compound  method  remark  hole barrier [eV]
Pd2Si(0001) contact to ZnCr2O4(100)  ML-r2SCAN+rVV10 with HSE06 band edges  this method failed a lab check  2.16
Fm-3m Co2MnSi(111) on C2/c SrAl4O7(110), fit 2  ML-r2SCAN+rVV10 with HSE06 band edges  this method failed a lab check  4.01
In(101) contact to PoO2(111)  ML-r2SCAN+rVV10 with HSE06 band edges  this method failed a lab check  2.63
Nb5Se4(100) contact to BiFeO3(11-20)  ML-r2SCAN+rVV10 with HSE06 band edges  this method failed a lab check  2.47
LuMg(110) contact to MgAl2Se4(0001)  ML-r2SCAN+rVV10 with HSE06 band edges  this method failed a lab check  1.84
NdHg(110) contact to BaB2Se6(001)  ML-r2SCAN+rVV10 with HSE06 band edges  this method failed a lab check; 4f levels left out  1.73
P63/mmc Pt2B(0001) on Fm-3m Mg2Sn(111)  ML-r2SCAN+rVV10 with HSE06 band edges  this method failed a lab check  0.02
ScPt3(111) contact to CaWO4(101)  ML-r2SCAN+rVV10 with HSE06 band edges  this method failed a lab check  3.98
ZrMo2(111) contact to Ca2PI(0001)  ML-r2SCAN+rVV10 with HSE06 band edges  this method failed a lab check  1.42
PtSi(011) contact to BeO(10-10)  ML-r2SCAN+rVV10 with HSE06 band edges  this method failed a lab check  4.54
hexagonal Co(0001) contact to Cu2O(111)  ML-r2SCAN+rVV10 with HSE06 band edges  this method failed a lab check  1.11
Fm-3m HfC(100) on I4/mmm CaO2(001)  ML-r2SCAN+rVV10 with HSE06 band edges  this method failed a lab check  2.06
Ag(100) contact to B6P(10-11)  ML-r2SCAN+rVV10 with HSE06 band edges  this method failed a lab check  1.57
ThNi2(10-11) contact to BAs(111)B  ML-r2SCAN+rVV10 with HSE06 band edges  this method failed a lab check  0.47
Fm-3m Cu(111) on Pna21 ZnSiN2(010), fit 2  ML-r2SCAN+rVV10 with HSE06 band edges  this method failed a lab check  2.49
Cmcm ZrSi2(001) on C2/c CaGa4O7(110)  ML-r2SCAN+rVV10 with HSE06 band edges  this method failed a lab check  3.98
TaAs2(20-1) contact to hexagonal GaN(0001)A  ML-r2SCAN+rVV10 with HSE06 band edges  this method failed a lab check  2.40
Pm-3m BaNbO3(110) on Fm-3m AgCl(110), fit 2  ML-r2SCAN+rVV10 with HSE06 band edges  this method failed a lab check  2.45
YMg(100) contact to AgAuF4(101)  ML-r2SCAN+rVV10 with HSE06 band edges  this method failed a lab check  1.90
Fm-3m Ag(111) on I4/mcm RbN3(001)  ML-r2SCAN+rVV10 with HSE06 band edges  this method failed a lab check  2.79
Ta5N6(10-10) contact to BaSnF6(01-12)  ML-r2SCAN+rVV10 with HSE06 band edges  this method failed a lab check  6.94
TaSb2(20-1) contact to BaO2(001)  ML-r2SCAN+rVV10 with HSE06 band edges  this method failed a lab check  1.26
Ti2AlN(0001) contact to La4Ti3O12(0001)  ML-r2SCAN+rVV10 with HSE06 band edges  this method failed a lab check  4.14
Ti(0001) contact to Ba5Sb4(100)  ML-r2SCAN+rVV10 with HSE06 band edges  this method failed a lab check  0.51
I4/mcm W5Si3(110) on Fm-3m LiCl(100)  ML-r2SCAN+rVV10 with HSE06 band edges  this method failed a lab check  4.37
Fdd2 Y3Ge5(010) on Pca21 Bi2MoO6(100)  ML-r2SCAN+rVV10 with HSE06 band edges  this method failed a lab check  2.90
Cmcm Zr3AlN(001) on Fm-3m BaTe(100)  ML-r2SCAN+rVV10 with HSE06 band edges  this method failed a lab check  1.91
PdGa(100) contact to GdTaO4(001)  ML-r2SCAN+rVV10 with HSE06 band edges  this method failed a lab check; 4f levels left out  4.33
Pt(111) contact to AlGaN2(100) [wurtzite (11-20)]  ML-r2SCAN+rVV10 with HSE06 band edges  this method failed a lab check  2.02
CoGa(110) contact to CuInSe2(110)  ML-r2SCAN+rVV10 with HSE06 band edges  this method failed a lab check  0.99
Ir(111) contact to AlN(10-10)  ML-r2SCAN+rVV10 with HSE06 band edges  this method failed a lab check  2.34
TbMg(100) contact to MgF2(100)  ML-r2SCAN+rVV10 with HSE06 band edges  this method failed a lab check; 4f levels left out  7.92